ML-r2SCAN+rVV10 predicts that cubic InP(110) covered by cubic LaSe(100) has an interface dipole potential of -2.21 eV.

ML-r2SCAN+rVV10 gives kesterite Cu2ZnSnS4(001) covered by hexagonal Ti(10-10), fit 2 an interface dipole potential of -0.85 eV.